Estimates for ideal, clean interfaces

Crystal	Method	Remark	Ideal work of separation (W_sep) [J/m2]
Pnma NdGaO3(100) with a Pm-3m CoGa(110) overlayer	estimated r2SCAN+rVV10	this method failed a lab check: work of separation	1.4
Pm-3m ThRh3(100) with a P63/mmc Mg(0001) overlayer	estimated r2SCAN+rVV10	-	4.1